{"formula": "MoPd2Rh6", "sg": "C2/m, #12", "xc": "ML-r2SCAN meta-GGA", "absorptive part of the interband relative permittivity at 1.5 eV": 59.8}
{"formula": "Zr8Pd3Bi", "sg": "P4/mmm", "xc": "ML-r2SCAN meta-GGA", "absorptive part of the interband relative permittivity at 1.5 eV": 31.5}
{"formula": "HfTiNiIr", "sg": "F-43m", "xc": "ML-r2SCAN meta-GGA", "absorptive part of the interband relative permittivity at 1.5 eV": 15.0}
{"formula": "N6Nb5Pa", "sg": "C2/m, #12", "xc": "ML-r2SCAN meta-GGA", "absorptive part of the interband relative permittivity at 1.5 eV": 26.0}
{"formula": "La6NiS5", "sg": "C2/m, #12", "xc": "ML-r2SCAN meta-GGA", "absorptive part of the interband relative permittivity at 1.5 eV": 9.4}
{"formula": "Pt2RhSi", "sg": "Cmcm, #63", "xc": "ML-r2SCAN meta-GGA", "absorptive part of the interband relative permittivity at 1.5 eV": 27.9}
{"formula": "Ga2Ti", "sg": "P-3m1, #164", "xc": "ML-r2SCAN meta-GGA", "absorptive part of the interband relative permittivity at 1.5 eV": 24.6}
{"formula": "Mn3ORh", "sg": "Pm-3m, #221", "xc": "ML-r2SCAN meta-GGA", "absorptive part of the interband relative permittivity at 1.5 eV": 22.7}
{"formula": "AgZr2", "sg": "I4/mcm, #140", "xc": "ML-r2SCAN meta-GGA", "absorptive part of the interband relative permittivity at 1.5 eV": 30.1}
{"formula": "HfP3Y2", "sg": "P-3m1, #164", "xc": "ML-r2SCAN meta-GGA", "absorptive part of the interband relative permittivity at 1.5 eV": 5.77}
{"formula": "AlSeSn2", "sg": "P4/mmm, #123", "xc": "ML-r2SCAN meta-GGA", "absorptive part of the interband relative permittivity at 1.5 eV": 27.6}
{"formula": "Ta7TiMn4Nb8", "sg": "I4/mmm", "xc": "ML-r2SCAN meta-GGA", "absorptive part of the interband relative permittivity at 1.5 eV": 27.9}
{"formula": "ZrFe3B2", "sg": "P6/mmm", "xc": "ML-r2SCAN meta-GGA", "absorptive part of the interband relative permittivity at 1.5 eV": 27.7}
{"formula": "C12Sc9Si5V11", "sg": "Ibam, #72", "xc": "ML-r2SCAN meta-GGA", "absorptive part of the interband relative permittivity at 1.5 eV": 20.7}
{"formula": "In3Rh2Y2", "sg": "C2/m, #12", "xc": "ML-r2SCAN meta-GGA", "absorptive part of the interband relative permittivity at 1.5 eV": 18.8}
{"formula": "Au2Hf6Pt7Si16", "sg": "Fm-3m, #225", "xc": "ML-r2SCAN meta-GGA", "absorptive part of the interband relative permittivity at 1.5 eV": 21.4}